Estimated by a model fitted to DFT

[ML-HSE06] zinc-blende Si0.5Ge0.5, yttrium substituting for germanium neighboring fluorine substituting for silicon, modeled as an ordered alloy (remark: shallow levels aren't counted): charge-state transition level (2+/+) referenced to the VBM = 0.32 eV